ML-r²SCAN + spin-orbit coupling gives La2ZrTe5 (No. 62) a coefficient α of the linear-in-k spin splitting in the conduction band of 0.0000 eV Å.
ML-r²SCAN + spin-orbit coupling gives K4Ge2Te5 (No. 2) a coefficient α of the linear-in-k spin splitting in the conduction band of 0.0000 eV Å.
ML-r²SCAN + spin-orbit coupling predicts that Ba3ZrHf2O9 (No. 164) has a coefficient α of the linear-in-k spin splitting in the conduction band of 0.0000 eV Å.
ML-r²SCAN + spin-orbit coupling predicts that CsBiZn2Br8 (No. 148) has a coefficient α of the linear-in-k spin splitting in the conduction band of 0.0000 eV Å.
ML-r²SCAN + spin-orbit coupling predicts that TlPaOSe2 (No. 123) has a coefficient α of the linear-in-k spin splitting in the conduction band of 0.0000 eV Å.
ML-r²SCAN + spin-orbit coupling predicts that Tb18Bi7Sb6RhSe48 (No. 8) has a coefficient α of the linear-in-k spin splitting in the conduction band of 0.3214 eV Å.
ML-r²SCAN + spin-orbit coupling gives Cs8HI4Cl3 (No. 166) a coefficient α of the linear-in-k spin splitting in the conduction band of 0.0000 eV Å.
ML-r²SCAN + spin-orbit coupling predicts that KGeTaO5 (No. 83) has a coefficient α of the linear-in-k spin splitting in the conduction band of 0.0000 eV Å.
ML-r²SCAN + spin-orbit coupling gives Cs2RbAsCl6 (No. 225) a coefficient α of the linear-in-k spin splitting in the conduction band of 0.0000 eV Å.
ML-r²SCAN + spin-orbit coupling gives KPaTe2Cl (No. 11) a coefficient α of the linear-in-k spin splitting in the conduction band of 0.0000 eV Å.
ML-r²SCAN + spin-orbit coupling gives Th2SiS7 (No. 217) a coefficient α of the linear-in-k spin splitting in the conduction band of 0.0342 eV Å.
ML-r²SCAN + spin-orbit coupling gives Rb3Ac2YO6 (No. 12) a coefficient α of the linear-in-k spin splitting in the conduction band of 0.0000 eV Å.
ML-r²SCAN + spin-orbit coupling predicts that Sr4Ti3O10 (No. 61) has a coefficient α of the linear-in-k spin splitting in the conduction band of 0.0000 eV Å.
ML-r²SCAN + spin-orbit coupling gives Ba5NaAgBr12 (No. 115) a coefficient α of the linear-in-k spin splitting in the conduction band of 0.0606 eV Å.
ML-r²SCAN + spin-orbit coupling gives CsTlCdF6 (No. 74) a coefficient α of the linear-in-k spin splitting in the conduction band of 0.0000 eV Å.
ML-r²SCAN + spin-orbit coupling predicts that Na2CdSe2 (No. 12) has a coefficient α of the linear-in-k spin splitting in the conduction band of 0.0000 eV Å.
ML-r²SCAN + spin-orbit coupling predicts that Sr6YIn(BO3)6 (No. 59) has a coefficient α of the linear-in-k spin splitting in the conduction band of 0.0000 eV Å.
ML-r²SCAN + spin-orbit coupling predicts that LiCa6P3I3Cl (P-3m1) has a coefficient α of the linear-in-k spin splitting in the conduction band of 0.0000 eV Å.
ML-r²SCAN + spin-orbit coupling gives Zn2Y2O5 (Ima2) a coefficient α of the linear-in-k spin splitting in the conduction band of 0.0484 eV Å.
ML-r²SCAN + spin-orbit coupling predicts that Ba2TiTe4 (No. 58) has a coefficient α of the linear-in-k spin splitting in the conduction band of 0.0000 eV Å.
ML-r²SCAN + spin-orbit coupling predicts that HgGa2SiSb4 (No. 121) has a coefficient α of the linear-in-k spin splitting in the conduction band of 0.3875 eV Å.
ML-r²SCAN + spin-orbit coupling gives Pb2Sb2O7 (No. 74) a coefficient α of the linear-in-k spin splitting in the conduction band of 0.0000 eV Å.
ML-r²SCAN + spin-orbit coupling gives Se24H20I2Br4O10 (C2/c) a coefficient α of the linear-in-k spin splitting in the conduction band of 0.0000 eV Å.
ML-r²SCAN + spin-orbit coupling gives LiAuCl4 (No. 15) a coefficient α of the linear-in-k spin splitting in the conduction band of 0.0000 eV Å.